# Values estimated by a neural network for materials that may not exist (not simulated directly)

Q: What does ML-r²SCAN+rVV10 give for triclinic C14H14B2CuN2O8S4 (P-1, no. 2)?
A: The energy of formation is -0.5 eV per atom.

Task: estimate the ML-r2SCAN result for orthorhombic InK5S4 (Pmmn, no. 59).
Answer: energy of formation -1.3 eV per atom

Q: What does ML-r2SCAN give for tetragonal Pt3RhSi2 (P-4m2, no. 115)?
A: The energy of formation is -0.8 eV per atom.

Q: What does ML-r2SCAN give for monoclinic Fe7Ga6Cd2Yb4 (C2, no. 5)?
A: The energy of formation is -0.2 eV per atom.

Task: estimate the ML-r2SCAN result for LaSm2Au3 (P21/m).
Answer: energy of formation -0.9 eV per atom

Q: What does ML-r2SCAN give for tetragonal AlPd2Mg (P4/mmm, no. 123)?
A: The energy of formation is -0.8 eV per atom.

Q: What does ML-r²SCANh give for Li2TaNbSe4 (P-6m2)?
A: The energy of formation is -1.2 eV per atom.

Task: estimate the ML-rev-vdW-DF2 result for orthorhombic TiSBr (Pmmn, no. 59).
Answer: energy of formation -1.4 eV per atom

Task: estimate the ML-r2SCAN result for tetragonal Rh4K2GeAs3 (P-4m2, no. 115).
Answer: energy of formation -0.5 eV per atom

Task: estimate the ML-r2SCAN result for tetragonal AgSrB3 (I-4m2, no. 119).
Answer: energy of formation -0.1 eV per atom

Task: estimate the ML-r²SCAN+rVV10 result for Cs2Se4O13 (P-1).
Answer: energy of formation -0.9 eV per atom

Q: What does ML-r²SCAN+rVV10 give for tetragonal Mo3BiGaMgSe7 (P-42m, no. 111)?
A: The energy of formation is -0.6 eV per atom.

Q: What does ML-r2SCAN give for orthorhombic WTbC2 (Pnma, no. 62)?
A: The energy of formation is -0.4 eV per atom.

Task: estimate the ML-r²SCAN+rVV10 result for triclinic Al8In3TiSb12 (P1, no. 1).
Answer: energy of formation -0.2 eV per atom

Task: estimate the ML-r²SCAN+U result for triclinic Mn2CaSi4O12 (P-1, no. 2).
Answer: energy of formation -2.9 eV per atom

Q: What does ML-r2SCAN give for tetragonal MoFe4 (I4/m, no. 87)?
A: The energy of formation is 0.1 eV per atom.

Q: What does ML-r²SCAN+rVV10 give for orthorhombic LaCsTe4 (Cmc21, no. 36)?
A: The energy of formation is -1.2 eV per atom.

Task: estimate the ML-r2SCAN result for triclinic Sr3As2O6 (P1, no. 1).
Answer: energy of formation -2.4 eV per atom

Task: estimate the ML-r2SCAN result for triclinic W4BiBa5O8F21 (P1, no. 1).
Answer: energy of formation -3.3 eV per atom

Task: estimate the ML-r2SCAN result for tetragonal Ru2Nd3P (P4/mmm, no. 123).
Answer: energy of formation -0.6 eV per atom

Task: estimate the ML-r2SCAN result for tetragonal Ag3Y4 (I4/mmm, no. 139).
Answer: energy of formation -0.2 eV per atom

Q: What does ML-r2SCAN give for hexagonal Tc7CN2 (P-6m2, no. 187)?
A: The energy of formation is -0.2 eV per atom.

Task: estimate the ML-PBEsol result for monoclinic Ta4Sr3O9 (C2/m, no. 12).
Answer: energy of formation -2.7 eV per atom

Q: What does ML-r2SCAN give for tetragonal Ga2Pt2Ba (P4/nmm, no. 129)?
A: The energy of formation is -0.9 eV per atom.

Task: estimate the ML-r²SCAN+U result for triclinic CoB2O4 (P1, no. 1).
Answer: energy of formation -2.3 eV per atom

Q: What does ML-r2SCAN give for Sr4Ag5PtAu11 (C2/m)?
A: The energy of formation is -0.5 eV per atom.

Task: estimate the ML-r2SCAN result for rhombohedral RhIn5Zn3Al4MgLa3 (R-3m, no. 166).
Answer: energy of formation -0.5 eV per atom

Q: What does ML-HSEsol give for rhombohedral Mg3Se3 (R3, no. 146)?
A: The energy of formation is -1.4 eV per atom.

Task: estimate the ML-r2SCAN result for monoclinic MgCa3Li2Ge2N6 (C2/m, no. 12).
Answer: energy of formation -0.8 eV per atom

Task: estimate the ML-r²SCAN+rVV10 result for orthorhombic La4Rb2C32Sn9 (Pmm2, no. 25).
Answer: energy of formation -0.2 eV per atom

Task: estimate the ML-r²SCAN+rVV10 result for monoclinic VPd2Se6 (C2/m, no. 12).
Answer: energy of formation -0.5 eV per atom

Q: What does ML-r2SCAN give for orthorhombic Cu4AsGe (Pca21, no. 29)?
A: The energy of formation is 0.0 eV per atom.